Approximate values from a learned model for known or invented materials:

Calculations on amorphous silicon magnesium oxynitride (Mg/(Si+Mg) = 0.15, N/(N+O) = 0.18) with ML-r²SCAN with HSE06's shift (remark: a learned potential made the glass; this method failed a lab check) yield a predicted optical band gap E_g from the Tauc plot of 5.9 eV.

Calculations on V3IrPd4 (R-3m) with ML-DFT-r2SCAN yield a predicted VBM–CBM gap of 0.0 eV.

Calculations on a Ru(0001) contact to ML SnS with ML-r²SCAN+rVV10 yield an ideal work of separation (unrelaxed) of 2.3 J/m^2.

With ML-DFT-HSE06, we obtain for Ag vacancy in AgCuMgSnSe4 (I-4) (remark: further charges may be stable) a (0/−1) thermodynamic transition level above the valence band edge of 0.1 eV.

Calculations on the Ru-terminated caesium chloride-structured RuSi(111)–Rh(111) interface with ML-r²SCAN+rVV10 (remark: this method failed a lab check) yield an interfacial cleavage energy of 4.3 J/m^2.

Calculations on orthorhombic ScBaCsS₁₀ (Pnma) with ML-r²SCAN+rVV10 (remark: without LO-TO splitting) yield a highest phonon wavenumber at q = 0 (without LO–TO splitting) of 525 cm-1.

With ML-DFT-HSE06, we obtain for rhombohedral AlCoGe₂Te₆ (R3) a predicted VBM–CBM gap of 1.1 eV.

Calculations on monoclinic TlB₃O₆ (C2/m) with ML-r²SCAN+rVV10 yield a hole effective mass of 2.2 mₑ.

With ML-r²SCAN+rVV10 with HSE06 band edges, we obtain for orthorhombic BiVO₄(001) covered by cubic BaO(100) a valence band lineup (BaO measured from BiVO₄) of 1.9 eV.

With ML-DFT-r2SCAN, we obtain for orthorhombic Cu₅Cs₇O₂ (Immm) (remark: without LO-TO splitting) a highest phonon wavenumber at q = 0 (without LO–TO splitting) of 661 cm-1.

Calculations on a (21-30) slab of hexagonal AlY₆Sb₂ (P-62m) with ML-r²SCAN+rVV10 yield a work function of 3.2 eV.

Calculations on monoclinic ZnAl₄Be₇Li₄Te₁₆ (P2₁/m) with ML-DFT-HSE06 yield a predicted VBM–CBM gap of 2.5 eV.

With ML-r²SCAN+rVV10 with HSE06 band edges, we obtain for Im-3m Nb(110) on P-3m1 Ge2As2Te5(0001) (remark: this method failed a lab check) an n-SBH of 0.0 eV.

With ML-DFT-r2SCAN, we obtain for a dilute Ta solute in face-centered cubic Zn a solution energy relative to the elemental solute of 0.9 eV.

With ML-r²SCAN+rVV10, we obtain for Pm-3m YbIn(110) on C2/m NbAs2(10-1), fit 2 (remark: this method failed a lab check) a work of separation (WoS) of 1.9 J/m^2.

Calculations on trigonal UTlScCl₆ (P-31c) with ML-r²SCAN+U yield an electron effective mass m* of 10 mₑ.